formula; symmetry; case; method; remark; result
Ca4Mg2OsO4; I4/mmm; -; ML-r²SCAN+rVV10; -; electronic density of states N(EF) with SO coupling 0.13 per eV per atom
tetragonal yttrium oxyfluoride; P4/nmm; Zr substitutional on Y, in the growth that favours it most; ML-r²SCAN with HSE06 band edges; further charges may be stable; energy of formation for net charge +1 with the electron chemical potential at the VBM -3.8 eV
orthorhombic Zr-Rh-Cu compound Zr3Rh2Cu; Cmmm; -; ML-r2SCAN; -; second-order elastic constant C33 206 GPa
hexagonal zirconium tin carbide (Zr3SnC2); P6_3/mmc; -; ML-r2SCAN; -; density ρ 7.0 g/cm³
Lu2SCl4; Pnna; -; ML-r²SCAN shifted to the HSE06 gap; -; absorption threshold for vertical transitions at α = 10 μm⁻¹ 5.4 eV
BaAu2BiC; P4/nmm; -; ML-r²SCAN+rVV10; -; reflectivity at 633 nm 44 %
monoclinic As2 Ba1 Ca2 H2 O8; C2/c; -; ML-r²SCAN+rVV10; -; second-order elastic constant C66 34 GPa
hexagonal strontium palladium copper boride (SrPd3CuB); P6/mmm; -; ML-r2SCAN; -; reflectivity at 650 nm 55 %
La2MgIr4P3; P-4m2; -; ML-r2SCAN; -; Drude plasma energy (maximum over directions) 3.2 eV
rhombohedral B1 Dy2 Gd3 O9; R-3m; -; ML-r2SCAN; -; below-gap reflectance 0.11
rhombohedral strontium scandium selenide (Sr3Sc2Se6); R-3m; at 300 K; ML-r²SCAN+rVV10; -; thermal diffusivity due to phonons 1.8 mm²/s
orthorhombic copper gallium phosphide (CuGaP); Pnma; -; ML-r2SCAN; -; product of electrical resistivity ρ and carrier mean free path λ 19 ×10⁻¹⁶ Ω m²